A fitted model's guesses for known or invented materials (not first-principles results):

- amorphous La43Al31Sc17Sb9 oxide: ML-r²SCAN (remark: a learned potential made the glass) formation energy per atom (ΔE$_f$) -3.3 eV/atom
- Pm-3m NbRh3(110) on R-3m GeSb2Te4(0001): ML-r²SCAN+rVV10 with HSE06 band edges (remark: this method failed a lab check) n-type SBH 0.1 eV